Estimated by a model fitted to DFT

Crystal, Symmetry, Case, Functional, Migration barrier [eV]
InGaAs2, P-4m2, "Pt migration by the interstitial mechanism, ordered zinc-blende, charge 0", ML-r2SCAN, 0.52
corundum Al2O3, No. 167, "migration of the W_Al–V_Al pair, q=0", ML-HSE06, 3.01
tetragonal SrTiO3, No. 140, "P diffusing interstitially, q=+3", surrogate HSE06, 1.19
hexagonal La2O3, No. 164, "Ta diffusing interstitially, q=+5", ML-r2SCAN, 2.27
Y2O3, Ia-3, "Ti migration by the interstitial mechanism, bixbyite, charge +1", estimated HSE06, 1.88
GaAs, F-43m, "F migration by the vacancy mechanism, zinc-blende, on As's site, paired with a vacancy of As, charge +3", ML-estimated HSE06, 2.31
α-quartz GeO2, No. 152, "P diffusing interstitially, q=+3", ML-predicted r2SCAN, 1.59
wurtzite ZnO, No. 186, "migration of the C_O–V_O pair, q=+2", ML-predicted r2SCAN, 1.65
ordered zinc-blende SiGe, No. 216, "La diffusing interstitially, q=+3", ML-r2SCAN, 1.46
β-Ga2O3, No. 12, "N diffusing interstitially, q=0", ML-estimated HSE06, 1.2
wurtzite AlN, No. 186, "P diffusing interstitially, q=+5", ML-r2SCAN, 2.83
zinc-blende BAs, No. 216, "Mo diffusing interstitially, q=0", estimated r2SCAN, 2.56
ZnSe, F-43m, "Si migration by the vacancy mechanism, zinc-blende, on Zn's site, paired with a vacancy of Zn, charge 0", estimated r2SCAN, 2.1
zinc-blende ZnS, No. 216, "W diffusing interstitially, q=+1", ML-r2SCAN, 0.89
zinc-blende CdTe, No. 216, "migration of the N_Te–V_Te pair, q=0", surrogate r2SCAN, 1.76
wurtzite BeO, No. 186, "S diffusing interstitially, q=+2", ML-predicted HSE06, 1.86
zircon-type ZrSiO4, No. 141, "migration of the S_O–V_O pair, q=0", ML-estimated HSE06, 4.16
rock-salt TiC, No. 225, migration of the Be_C–V_C pair, ML-estimated r2SCAN, 4.03
monoclinic HfO2, No. 14, "Fe diffusing interstitially, q=0", ML-predicted r2SCAN, 2.31
fcc Pt, No. 225, H diffusing interstitially, ML-predicted r2SCAN, 0.68
BN, P63/mmc, "Se migration by the vacancy mechanism, hexagonal, on N's site, paired with a vacancy of N, charge +2", surrogate r2SCAN, 5.62
monoclinic ZrO2, No. 14, "Ni diffusing interstitially, q=+3", estimated r2SCAN, 3.21
4H-SiC, No. 186, "Ca diffusing interstitially, q=+2", estimated HSE06, 2.43
ordered ferroelectric HfZrO4, No. 7, "Fe diffusing interstitially, q=0", ML-r2SCAN, 1.49